Compound	Space group	Theory	Remark	ω_max(Γ) [1/cm]
triclinic Li6CaB4O10	P-1, no. 2	ML-r²SCAN	without LO-TO splitting	1459
monoclinic MnCr3Te8	C2/m, no. 12	ML-r²SCAN	without LO-TO splitting	236
Ag2CrO4	Fddd	ML-PBEsol+U	without LO-TO splitting	862
hexagonal actinium triiodide	P63/m, no. 176	ML-r²SCAN	without LO-TO splitting	122
orthorhombic SrSn2Se4	Pnma, no. 62	ML-r2SCANh	without LO-TO splitting	238
monoclinic Ga5Cr3O12	P21/m, no. 11	ML-r2SCAN+U	without LO-TO splitting	777
triclinic Ag7PtSi8	P-1, no. 2	ML-r²SCAN	without LO-TO splitting	416
cubic cadmium pyrotantalate	Fd-3m, no. 227	ML-HSE	without LO-TO splitting	947
inverse spinel nickel gallium oxide	Imma, no. 74	ML-r2SCAN+U	without LO-TO splitting	736
Cu7Bi15SbPt7O46	C2/m	ML-PBEsol+U	without LO-TO splitting	683
orthorhombic Na3FO7	Amm2, no. 38	ML-r²SCAN	without LO-TO splitting	1171
orthorhombic La2MoN4	Fddd, no. 70	ML-r²SCAN	without LO-TO splitting	876